Task: estimate the ML model of the study of a defect (r²SCAN+rVV10, against HSE06's band edges, with one trapped carrier's self-interaction removed) result for bromine substituting for selenium in monoclinic Zn2CdSe3 (space group Cc) (remark: further charges may be stable).
Answer: ΔH_f of the defect at E_F = E_VBM + E_g/2 in its most favorable growth limit 0.09 eV

Q: What does ML-r²SCAN+rVV10 give for a (001)-oriented surface of monoclinic Ni2La2I (space group C2)?
A: The WF is 3.44 eV.

Q: What does ML-DFT (r2SCAN) give for a neutral Mg vacancy in MgAl2C2 (space group P3m1) (Mg-rich)?
A: The formation energy E_f is 3.15 eV.

Task: estimate the ML-DFT (r2SCAN) result for monoclinic GaAgTeS (space group Cc).
Answer: E_f -0.46 eV/atom

Task: estimate the ML-r²SCAN+rVV10 result for rhombohedral NiMn2Te2I2 (space group R-3m).
Answer: E_f -0.53 eV/atom

Q: What does ML-hybrid DFT (HSE06) give for orthorhombic PaBiSr2O6 (space group Imma)?
A: The high-frequency relative permittivity is 4.21.

Q: What does ML-r²SCANh give for monoclinic W2Ag2O7 (space group C2)?
A: The low-frequency dielectric constant is 17.3.

Task: estimate the ML-HSE06 with spin–orbit coupling result for the junction between In0.25Al0.0625Ga0.6875As0.5P0.5 and AlSb0.3125As0.6875 on a (001) InP substrate (remark: this method failed a lab check).
Answer: valence band offset of In0.25Al0.0625Ga0.6875As0.5P0.5 with respect to AlAs0.6875Sb0.3125 0.08 eV

Task: estimate the ML-DFT (r2SCAN) result for crystalline TaZrN2 on a-HfO2 (remark: a learned potential made the glass; this method failed a lab check).
Answer: EWF 4.29 eV

Q: What does ML-DFT (r2SCAN) give for amorphous Fe70P22Ta8 (remark: a learned potential made the glass; the modulus is about 15% above a fully relaxed glass's)?
A: The elastic modulus is 153 GPa.

Task: estimate the ML-DFT (r2SCAN) result for amorphous Ge36As14S39Se11 (remark: a learned potential made the glass).
Answer: static dielectric constant 11.9

Task: estimate the ML-DFT (r2SCAN) result for a (201)-oriented surface of orthorhombic GaRh3Mn2 (space group Cmmm).
Answer: WF 4.51 eV

Task: estimate the ML-hybrid DFT (HSE06) result for Rb4LiNp3O12 (space group Im-3m).
Answer: estimated E_g 3.03 eV

Task: estimate the ML-r²SCAN+rVV10 with HSE06 band edges result for the Pt(100)/TiS3 monolayer contact (remark: this method failed a lab check).
Answer: n-SBH 0.18 eV

Task: estimate the ML-DFT (r2SCAN) result for In in Ni at 750 K.
Answer: ΔG_seg (bulk → GB) -0.73 eV

Q: What does ML-r²SCAN with hybrid band edges give for amorphous B0.6Ta0.4O1.9 on GaP (remark: a learned potential made the glass; this method failed a lab check)?
A: The conduction band offset of B0.6Ta0.4O1.9 with respect to GaP is 1.13 eV.

Task: estimate the ML-r²SCAN+rVV10 result for the (110) surface of HfNbN2 (space group P4/mmm).
Answer: WF 2.56 eV

Task: estimate the ML-DFT (PBEsol) result for orthorhombic RuCo2 (space group Pnma).
Answer: shear elastic modulus 134 GPa

Q: What does ML-r²SCAN with HSE06's shift give for a-Nb–Zr–Ti–Si–O (17.9 at.% Nb, 6.1 at.% Zr, 3.9 at.% Ti, 2.4 at.% Si and 69.7 at.% O) (remark: a learned potential made the glass; this method failed a lab check)?
A: The estimated E_Tauc is 4.23 eV.

Q: What does an ML model of a dielectric-dependent hybrid with spin–orbit coupling give for the junction between LaSc0.5Al0.5O3 and BaTi0.25Hf0.75O3 on a (001) PbZr0.25Sn0.75O3 substrate (remark: this method failed a lab check)?
A: The valence band offset of LaAl0.5Sc0.5O3 with respect to BaHf0.75Ti0.25O3 is 0.16 eV.

Q: What does ML-r²SCAN+D3 give for amorphous As11Te64Ge25 (remark: a learned potential made the glass)?
A: The form. energy is 0.08 eV/atom.

Q: What does ML-hybrid DFT (HSE06) give for Cu vacancy in AgCu2SbS4 (space group I-42m) (remark: further charges may be stable)?
A: The trap level E_t − E_v (0/−) is 0.03 eV.

Task: estimate the ML-r²SCAN with HSE06 band edges result for lithium substituting for cadmium in tetragonal CdCuAgSiSe4 (space group I-4) (remark: further charges may be stable).
Answer: trap level E_t − E_v (0/−) 0.06 eV

Task: estimate the ML-DFT (r2SCAN) result for a-Sr–Mg–O (34 at.% Sr, 16 at.% Mg and 50 at.% O) (remark: a learned potential made the glass).
Answer: static dielectric constant 13.1

Q: What does ML-r²SCAN with HSE06 band edges give for nitrogen substituting for oxygen in monoclinic BaZn2P2O8 (space group P2_1/c) (remark: further charges may be stable)?
A: The trap level E_t − E_v (+/0) is 0.98 eV.

Task: estimate the ML-r²SCAN+rVV10 result for the (100) surface of Ac4SbS3 (space group I4/mmm).
Answer: WF 2.23 eV

Q: What does ML-r²SCAN+rVV10 give for monoclinic PbRbPSe4 (space group P2_1/m) (temperature: 300)?
A: The κ_L (avg., isotopically pure, 300 K, r2SCAN-BTE) is 0.35 W/(m·K).

Q: What does ML-r²SCAN+rVV10 with HSE06 band edges give for CaMg2N2(10-11) on cubic CdS(110)?
A: The valence band offset of CaMg2N2 with respect to CdS is 1.00 eV.

Task: estimate the ML-DFT (r2SCAN) result for rhombohedral Be7MgLi2B2N8 (space group R-3m).
Answer: estimated E_g 3.58 eV

Q: What does ML-r²SCAN+rVV10 give for a-SiAsTe (atomic ratio Si:As:Te = 33:6:61) (remark: a learned potential made the glass)?
A: The elastic modulus is 18.0 GPa.

Q: What does ML-r²SCAN+rVV10 give for a film of BaMg2Bi2(0001) on Ti2AlC(0001) (remark: this method failed a lab check)?
A: The W_sep is 2.23 J/m2.

Task: estimate the ML-DFT (r2SCAN) result for Cu at infinite dilution in W.
Answer: impurity solution energy relative to its pure element 1.63 eV